{"compound": "MoTe2(001) (P21/m) covered by Pt2Si(101) (I4/mmm)", "method": "ML-r²SCAN+rVV10", "remark": "this method failed a lab check", "work per unit area to separate the interface into two free surfaces [J m⁻²]": 0.95}